Within ML-r2SCAN+rVV10, a film of Pd(111) on Ti-terminated TiB2(0001) (remark: this method failed a lab check) is found to have a work of separation W_sep of 5.72 J/m².
Within ML-r2SCAN+rVV10, a film of Cd(0001) on V-terminated VB2(0001) (remark: this method failed a lab check) is found to have a work of separation W_sep of 2.96 J/m².
a film of V(110) on Y-terminated YB2(0001) was studied in ML-r2SCAN+rVV10 (remark: this method failed a lab check), where its work of separation W_sep equals 3.28 J/m².
Within ML-r2SCAN+rVV10, a film of CuZn(110) on C-terminated Ti3AlC(001) (remark: this method failed a lab check) is found to have a work of separation W_sep of 2.78 J/m².
a film of Sr(111) on α-cristobalite-type SiO2(001) was studied in ML-r2SCAN+rVV10 (remark: this method failed a lab check), where its work of separation W_sep equals 2.48 J/m².
a film of Pb(111) on CdF2(110) was studied in ML-r2SCAN+rVV10 (remark: this method failed a lab check), where its work of separation W_sep equals 0.71 J/m².
Within ML-r2SCAN+rVV10, a film of Pt(001) on VN(110) (remark: this method failed a lab check) is found to have a work of separation W_sep of 3.66 J/m².
a film of Re(0001) on Li2O(110) was studied in ML-r2SCAN+rVV10 (remark: this method failed a lab check), where its work of separation W_sep equals 1.28 J/m².
a film of La(111) on VB(111) was studied in ML-r2SCAN+rVV10 (remark: this method failed a lab check), where its work of separation W_sep equals 3.12 J/m².
a film of Ru(0001) on B2O3(01−11) was studied in ML-r2SCAN+rVV10 (remark: this method failed a lab check), where its work of separation W_sep equals 0.62 J/m².
Within ML-r2SCAN+rVV10, a film of Fe(110) on Mo-terminated Mo3Si(110) (remark: this method failed a lab check) is found to have a work of separation W_sep of 4.56 J/m².
a film of RuAl(110) on ε-TaN-type TaN(10−11) was studied in ML-r2SCAN+rVV10 (remark: this method failed a lab check), where its work of separation W_sep equals 3.52 J/m².
Within ML-r2SCAN+rVV10, Sr(111) on Sn-ended CaSnO3(010) (orthorhombic perovskite structure) (remark: this method failed a lab check) is found to have a work of separation W_sep of 2.81 J/m².
Within ML-r2SCAN+rVV10, a film of La(111) on ZrSiO4(100) (remark: this method failed a lab check) is found to have a work of separation W_sep of 1.39 J/m².
Within ML-r2SCAN+rVV10, Pd(111) on TaN(10−11) (ε-TaN structure) (remark: this method failed a lab check) is found to have a work of separation W_sep of 3.66 J/m².
Within ML-r2SCAN+rVV10, a film of Ga(010) on Si2N2O(010) (remark: this method failed a lab check) is found to have a work of separation W_sep of 1.66 J/m².
a film of Rh(001) on WSi-terminated W5Si3(110) was studied in ML-r2SCAN+rVV10 (remark: this method failed a lab check), where its work of separation W_sep equals 5.71 J/m².
a film of TiN(001) on CaMoO4(001) was studied in ML-r2SCAN+rVV10 (remark: this method failed a lab check), where its work of separation W_sep equals 0.91 J/m².
La(001) on LiNbO3(11−20) (lithium niobate structure) was studied in ML-r2SCAN+rVV10 (remark: this method failed a lab check), where its work of separation W_sep equals 2.19 J/m².
Within ML-r2SCAN+rVV10, a film of Al(111) on MoO2(010) (remark: this method failed a lab check) is found to have a work of separation W_sep of 2.20 J/m².
Within ML-r2SCAN+rVV10, a film of Cr(110) on Ga-terminated Ti2GaC(0001) (remark: this method failed a lab check) is found to have a work of separation W_sep of 3.63 J/m².
a film of Ag(001) on LiNbO3(11−20) was studied in ML-r2SCAN+rVV10 (remark: this method failed a lab check), where its work of separation W_sep equals 0.65 J/m².
Within ML-r2SCAN+rVV10, Mo(110) on Al-ended LiAlO2(101) (γ-LiAlO2 structure) (remark: this method failed a lab check) is found to have a work of separation W_sep of 2.06 J/m².
a film of Ta(110) on Sb2O3(100) was studied in ML-r2SCAN+rVV10 (remark: this method failed a lab check), where its work of separation W_sep equals 1.31 J/m².